Surrogate-model predictions for possibly hypothetical materials (not simulated directly).

When F6FrSb (space group R-3) is calculated with ML-DFT-r2SCAN, the CBM effective mass is 0.73 m_e.

When GaNi2Sb2 (space group P-3m1) is calculated with ML-DFT-r2SCAN, the plasma frequency ωp is 4.89 eV.

When LiMoO7P2 (space group P21) is calculated with ML-r²SCAN+U, the effective mass (holes) is 13.1 m_e.

When amorphous Y48Ta38Hf14 oxide is calculated with ML-DFT-r2SCAN (remark: a learned potential made the glass), the static dielectric constant ε0 is 19.6.